Surrogate-model predictions

{"formula": "diamond cubic silicon", "case": "lithium-boron pair (Li_i–B_Si)", "xc": "estimated DFT-HSE06", "binding energy of the complex (energy released on pairing) for n-type limit, EF = Ec [eV]": 0.34}
{"formula": "SiGe", "sg": "F-43m", "case": "diffusion of interstitial sulfur, ordered zinc-blende, q=-2", "xc": "ML-predicted DFT-HSE06", "migration barrier [eV]": 1.34}
{"formula": "hafnon (hafnium silicate)", "case": "germanium-fluorine pair (Ge_Si–F_O)", "xc": "surrogate DFT-HSE06", "binding energy of the complex (energy released on pairing) for p-type limit, EF = Ev [eV]": 0.02}
{"formula": "beta-Si3N4", "sg": "P63/m", "case": "Ba on Si's site next to interstitial N", "xc": "surrogate DFT-HSE06", "remark": "shallow levels aren't counted", "(2-/3-) CTL above the VBM [eV]": 4.03}
{"formula": "diamond-cubic germanium", "sg": "Fd-3m", "case": "chlorine-bismuth pair (Cl_i–Bi_Ge)", "xc": "ML-predicted DFT-HSE06", "binding energy of the complex (energy released on pairing) for p-type limit, EF = Ev [eV]": -0.25}
{"formula": "4H-silicon carbide", "case": "nitrogen-aluminum pair (N_C–Al_C)", "xc": "ML-DFT-HSE06", "remark": "shallow levels aren't counted", "(2+/+) CTL below the CBM [eV]": 2.72}
{"formula": "wurtzite aluminum nitride", "sg": "P63mc", "case": "sodium-zirconium pair (Na_i–Zr_Al)", "xc": "ML-predicted DFT-HSE06", "binding energy of the complex (energy released on pairing) for EF = Ev + Eg/2 [eV]": -0.4}
{"formula": "zinc-blende ZnS", "sg": "F-43m", "case": "manganese-iron pair (Mn_i–Fe_Zn)", "xc": "surrogate DFT-HSE06", "remark": "shallow levels aren't counted", "(0/-) CTL above the VBM [eV]": 3.24}
{"formula": "rutile tin dioxide", "case": "selenium-lithium pair (Se_O–Li_Sn)", "xc": "ML-DFT-HSE06", "remark": "shallow levels aren't counted", "(3+/2+) CTL above the VBM [eV]": 1.2}
{"formula": "β-gallium(III) oxide", "case": "gallium-gallium pair (Ga_i–Ga_i)", "xc": "surrogate DFT-HSE06", "binding energy of the complex (energy released on pairing) for (Ga_i-Ga_i)⁰ from Ga_i⁺ + Ga_i⁺ + 2 e⁻ [eV]": 0.69}
{"formula": "CuAu-I ordered InGaAs2", "case": "tellurium-iron pair (Te_As–Fe_Ga), ordered alloy", "xc": "ML-predicted DFT-HSE06", "binding energy of the complex (energy released on pairing) for EF = Ev + Eg/2 [eV]": 0.5}
{"formula": "rutile germania", "sg": "P42/mnm", "case": "indium-aluminum pair (In_Ge–Al_Ge)", "xc": "ML-predicted DFT-HSE06", "binding energy of the complex (energy released on pairing) for (Al_Ge-In_Ge)²⁻ from Al_Ge⁻ + In_Ge⁻ [eV]": -0.41}
{"formula": "HZO", "sg": "Pc", "case": "zinc-tantalum pair (Zn_Hf–Ta_Hf), ordered alloy", "xc": "estimated DFT-HSE06", "remark": "shallow levels aren't counted", "(2+/+) CTL above the VBM [eV]": 0.46}
{"formula": "2H-WSe2", "sg": "P63/mmc", "case": "interstitial Fe next to interstitial O", "xc": "surrogate DFT-HSE06", "remark": "shallow levels aren't counted", "(2+/+) CTL below the CBM [eV]": 0.99}
{"formula": "Y2O3", "sg": "Ia-3", "case": "Cl migration by the vacancy mechanism, bixbyite, on O's site, paired with a vacancy of O, charge +1", "xc": "surrogate DFT-HSE06", "migration barrier [eV]": 2.91}
{"formula": "alpha-quartz silica", "sg": "P3221", "case": "iron-phosphorus pair (Fe_i–P_Si)", "xc": "ML-predicted DFT-HSE06", "binding energy of the complex (energy released on pairing) for neutral defects [eV]": 1.28}